Learned estimates of DFT results (not simulated directly):

formula, space group, method, result
InCo2NiB, P4/mmm, ML-r2SCAN, Drude plasma frequency 1.99 eV
Sc6NiS4, I-43m, "ML-r2SCAN, from the Fermi surface", mean intraband plasma frequency 1.95 eV